Approximate values from a learned model for known or invented materials

[ML-DFT (r2SCAN)] CdAsCl5 (space group C2/c): vibrational contribution to the free energy at 100 K = 20.6 meV/atom
[ML-DFT (r2SCAN)] La3Au2Si3 (space group No. 63): 650 nm reflectance = 46.5 %
[ML-r2SCAN with spin–orbit coupling] Sr5LiScTe6PbSe2 (space group No. 81): electronic band gap at the r2SCAN+SOC level = 1.32 eV
[ML-r2SCAN shifted to the HSE06 gap] NaAgCeS3 (space group No. 2): direct optical absorption onset E_onset at 10 μm⁻¹ = 2.09 eV
[ML-r2SCAN+U] AuNiCo2F8 (space group No. 38): vibrational contribution to the free energy at 1000 K = -304 meV/atom
[ML-DFT (r2SCAN)] Rb2SbO3F (space group No. 62): Poisson ratio = 0.322
[ML-DFT (r2SCAN)] Ba2FePt (space group No. 164): Young's modulus (Y) = 18.6 GPa
[ML-DFT (r2SCAN)] Sc14V9Au3C (space group No. 12): shear wave velocity = 2.74 km/s
[ML-DFT (r2SCAN)] Y2NPdAl4 (space group No. 38) (remark: probably metallic, and in good metals electrons carry most of the heat): minimum lattice thermal conductivity = 1.13 W/m-K
[ML-DFT (r2SCAN)] La5Al11 (space group No. 44): solar absorptance of an opaque sample = 41.5 %
[ML-r2SCAN shifted to the HSE06 gap] K2Y2ReN2O10 (space group No. 16): absorption coefficient at 589 nm from direct transitions = 0.0 per μm
[ML-DFT (r2SCAN)] NdB (space group No. 166): elastic constant C33 = 95 GPa